Calculated results with some random noise added

Calculations on a nearest-neighbor pair of P on the Si site and a P_Si substitution in α-quartz SiO2 with approximate HSE06 (remark: the host may rearrange around P_Si–P_Si(0)) yield a transition level above valence band (+2/0) of 4.22 eV. With approximate HSE06, we obtain for a vacancy on the Y site beside N substituting for O in cubic Y2O3 [Ia-3] (remark: N_O–v_Y(-4) may not be converged) a thermodynamic charge transition level (-3/-4) from the valence band of 3.56 eV.